Estimates only: a machine-learned model predicted what each named method would give, and no value below is a calculation or measurement. Some random noise has been added.

If you need the binding energy (cost of moving the two defects far apart, all species neutral) for a complex of an empty N lattice site and Al occupying one B site at nearest-neighbour separation in cubic BN, estimated HSE06 gives about 2.2 eV.
Question: For InGaAs2 containing the Mn_In substitutional defect and interstitial Sc as nearest neighbours (remark: all defects neutral), what is the binding energy in estimated HSE06? Answer: 0.9 eV.
For vanadium at a site normally held by Y directly beside an extra W atom between lattice sites in Y2O3, estimated HSE06 gives the neutral complex binding energy as about 3.3 eV.
In this work, the defect-pair binding energy for interstitial Fe immediately neighbouring a single Mn atom replacing Hf in polar orthorhombic HfO2 (remark: all defects neutral) at the estimated HSE06 level is 6.0 eV.
As for a complex of interstitial Cu and one Sr atom in place of a host La atom at nearest-neighbour separation in hexagonal La2O3 (remark: all defects neutral), the pair binding energy with estimated HSE06 comes out at 4.5 eV.
Property: pair binding energy (neutral charge states, negative if unbound); system: the nearest-neighbour pair of the Mo interstitial and vanadium substituting for La in hexagonal La2O3; estimated HSE06 value: about 2.90 eV.
The predicted pairwise binding energy for a single Mo atom replacing W adjacent to a single H adatom in monolayer WSe2 (remark: all defects neutral), using estimated HSE06, is 2.0 eV.
Result for a complex of a single Cl interstitial and the P-on-S substitution at nearest-neighbour separation in bulk 2H-MoS2, estimated HSE06 level, neutral complex binding energy: about 1.8 eV.
